ML-HSE06 with spin–orbit coupling gives AlAs0.375P0.625/In0.125Ga0.875As0.625Sb0.375 on InP(001) (remark: this method failed a lab check) a band offset VBM(first layer) − VBM(second layer) of -0.90 eV. ML-HSE06 with spin–orbit coupling gives the AlSb0.5As0.5–InP heterointerface on AlSb(001) (remark: this method failed a lab check) a band offset VBM(first layer) − VBM(second layer) of 0.24 eV. ML-HSE06 with spin–orbit coupling gives the Al0.5In0.5As–Ga0.3125Al0.6875As heterointerface on GaAs(110) (remark: this method failed a lab check) a band offset VBM(first layer) − VBM(second layer) of 0.33 eV. ML-HSE06 with spin–orbit coupling gives the Cd0.9375Zn0.0625Te–Zn0.1875Mg0.8125Se0.125Te0.875 heterointerface on ZnTe(001) (remark: this method failed a lab check) a band offset VBM(first layer) − VBM(second layer) of 0.73 eV.